Al₀.₁₂₅Ga₀.₈₇₅As/In₀.₈₇₅Al₀.₁₂₅P, pseudomorphic on GaAs₀.₈₇₅Sb₀.₁₂₅(001) / ML-HSE06 + SOC (remark: this method failed a lab check) / band offset VBM(Al₀.₁₂₅Ga₀.₈₇₅As) − VBM(In₀.₈₇₅Al₀.₁₂₅P) 0.4 eV
cubic InLi₄I₂Cl₃ [Pm3̄m, #221] / ML-r2SCAN+rVV10 / conduction-band effective mass 0.5 mₑ
cubic ZrRh₃ (100)/monoclinic Cu₂SiS₃ (010) / ML-r2SCAN+rVV10 with HSE06 band edges (remark: this method failed a lab check) / n-type Schottky barrier height 1.4 eV
monoclinic CuRhTi [C2/c, #15], (001) slab / ML-DFT (PBEsol) / E_vac − EF 4.5 eV
GaAs0.5Sb0.5/In0.25Al0.625Ga0.125As on GaAs(001) / ML-HSE06 + SOC (remark: this method failed a lab check) / band offset CBM(In₀.₂₅Al₀.₆₂₅Ga₀.₁₂₅As) − CBM(GaAs₀.₅Sb₀.₅) 0.1 eV
CsSm2CuSe4 [Cmcm] / ML-DFT (r2SCAN) / bulk modulus K 48 GPa
orthorhombic GaCdRbF₆ [Imma, #74], (103) slab, from the bulk band edges / ML-hybrid DFT (HSE06) / E_vac − E_VBM 9.5 eV
rhombohedral GaPbTeSe [R3m, #160] / ML-HSEsol / estimated E_gap 0.0 eV
amorphous Ta83Sb17 oxide / ML-r2SCAN+rVV10 (remark: a learned potential made the glass) / dens. 7.2 g/cm^3
ZrNi–Ge (111) interface / ML-DFT (r2SCAN) / specific interface energy γi -0.3 J/m2
triclinic Zr₃Hf₂Si₂O₁₄ [P1̄, #2], (102̄) slab, from the bulk band edges / ML-DFT (r2SCAN) / E_vac − E_VBM 7.5 eV
LiAsO3 [R3c], neutral As vacancy, As-rich / ML-DFT (r2SCAN) / ΔEf 9.6 eV